Estimates, from a fitted model

For each compound: ML-estimated static dielectric constant; ML-estimated Debye temperature [K]
Ca2LaS6Ta | 26 296
CaHgO2 | 8.0 229
K3CdB5S10 | 6.8 223
CoSn(NO3)2 (space group R-3) | 7.0 324
Ni3P2O7.76S0.24 | 6.4 571
YbYSe3 (space group Pnma, No. 62) | 18 222
HfAs0.16P1.84H4O9 | 6.9 386
Hf3Se0.1Sn0.9O8 | 20 449